Machine-learning estimates, not calculations

- δ-NbN(100) on an Ag₂F(101̄0) substrate: ML-estimated r2SCAN+rVV10 W_sep 2.03 J/m²
- TiSe(101̄0) on a Ca(111) substrate: ML-estimated r2SCAN+rVV10 W_sep 1.37 J/m²